Surrogate-model predictions

- β-trisilicon tetranitride, nearest-neighbor Be_Si–Sb_Si pair: estimated HSE06 E_bind ((Be_Si–Sb_Si)^{1-} formed from Be_Si^{2-} + Sb_Si^{1+}, positive = bound) 1.47 eV
- beryllium monoxide (P6_3mc), fluorine–vacancy pair moving on the oxygen sublattice, wurtzite, 1- charge state: ML-estimated r2SCAN migration barrier 5.54 eV
- platinum (Fm-3m), rhenium–vacancy pair moving on the platinum sublattice, fcc: ML-predicted r2SCAN migration barrier 1.63 eV
- zinc monoxide (P6_3mc), nickel interstitial migration, wurtzite, 1+ charge state: ML-r2SCAN migration barrier 0.46 eV
- monoclinic hafnium dioxide, nearest-neighbor K_Hf–N_O pair: ML-predicted HSE06 E_bind ((K_Hf–N_O)^{3+} formed from K_Hf^{1-} + N_O^{4+}, positive = bound) 3.41 eV
- c-boron monoarsenide, nearest-neighbor Al_B–V_As pair: surrogate HSE06 (remark: shallow levels aren't counted) (0/1+) thermodynamic transition level above the valence band edge 0.6 eV
- bixbyite indium sesquioxide, nearest-neighbor Ca_In–Ga_In pair: estimated HSE06 E_bind ((Ca_In–Ga_In)^{1+} formed from Ca_In^{1+} + Ga_In^{0}, positive = bound) 0.43 eV
- alpha-quartz silicon(IV) oxide (P3_221), nearest-neighbor Sr_Si–H_i pair: ML-HSE06 E_bind (Fermi level at the conduction band minimum, positive = bound) -0.98 eV
- α-gallium mononitride, nearest-neighbor Nb_Ga–Na_i pair: ML-HSE06 (remark: shallow levels aren't counted) (1+/2+) thermodynamic transition level above the valence band edge 2.14 eV
- c-elemental silicon, nearest-neighbor V_Si–N_i pair: ML-HSE06 (remark: shallow levels aren't counted) (1−/0) thermodynamic transition level above the valence band edge 0.78 eV
- alpha-quartz germanium oxide (P3_121), nearest-neighbor P_O–Li_i pair: ML-HSE06 (remark: shallow levels aren't counted) (0/1+) thermodynamic transition level below the conduction band edge 2.93 eV
- monoclinic zirconium oxide, nearest-neighbor P_O–V_O pair: ML-HSE06 (remark: shallow levels aren't counted) (1+/3+) thermodynamic transition level below the conduction band edge 3.04 eV